Estimates from a network trained on simulations for known or invented materials

crystal & functional & result \\
\hline
Na3P (0001) with a CaZnF4 (001) overlayer & ML-r2SCAN+rVV10 with HSE06 band edges & VBO (CaZnF4 − Na3P) -6.25 eV \\
AlGaN2 (110) [wurtzite (10-10)] with a PbF2 (111) overlayer, fit 2 & ML-r2SCAN+rVV10 with HSE06 band edges & VBO (PbF2 − AlGaN2) -1.37 eV \\
Pnma SrIn2O4(001) on F-43m ZnTe(110) & ML-r2SCAN+rVV10 with HSE06 band edges & VBO (SrIn2O4 − ZnTe) -2.39 eV \\
Cs2HgO2 (110) with an AgInS2 (110) overlayer & ML-r2SCAN+rVV10 with HSE06 band edges & VBO (AgInS2 − Cs2HgO2) 0.86 eV \\